A fitted model's guesses:

When the In0.9375Ga0.0625As0.25P0.75/InxAl1−xAs (x = 0.1875) heterojunction, (001) orientation, at the in-plane lattice constant of In0.625Al0.375As is calculated with ML-HSE06 + SOC (remark: this method failed a lab check), the valence band offset of the first layer with respect to the second layer is 0.00 eV. When the In0.5625Al0.375Ga0.0625As/In0.8125Ga0.1875As0.25P0.75 heterojunction, (001) orientation, at the in-plane lattice constant of GaAs0.0625Sb0.9375 is calculated with ML-HSE06 + SOC (remark: this method failed a lab check), the valence band offset of the first layer with respect to the second layer is 0.03 eV. We ran ML-HSE06 + SOC on In0.125Al0.6875Ga0.1875As/Al0.125Ga0.875As0.625P0.375 on GaAs(001) (remark: this method failed a lab check) and found that its valence band offset of the first layer with respect to the second layer is -0.15 eV. When the AlxGa1−xSb (x = 0.125)/AlSb heterojunction, (001) orientation, at the in-plane lattice constant of GaSb is calculated with ML-HSE06 + SOC (remark: this method failed a lab check), the valence band offset of the first layer with respect to the second layer is 0.39 eV. We ran ML-HSE06 + SOC on In0.8125Al0.1875As/In0.4375Ga0.5625P0.4375Sb0.5625 on InP(001) (remark: this method failed a lab check) and found that its valence band offset of the first layer with respect to the second layer is -0.45 eV. We ran ML-HSE06 + SOC on the InxGa1−xSb (x = 0.3125)/Ge heterojunction, (110) orientation, at the in-plane lattice constant of In0.9375Ga0.0625P (remark: this method failed a lab check) and found that its valence band offset of the first layer with respect to the second layer is 0.41 eV. We ran ML-HSE06 + SOC on In0.625Al0.1875Ga0.1875P/In0.8125Ga0.1875P on GaAs(001) (remark: this method failed a lab check) and found that its valence band offset of the first layer with respect to the second layer is -0.17 eV. When Al0.75Ga0.25Sb/In0.25Al0.75As on InP(001) is calculated with ML-HSE06 + SOC (remark: this method failed a lab check), the valence band offset of the first layer with respect to the second layer is 0.91 eV.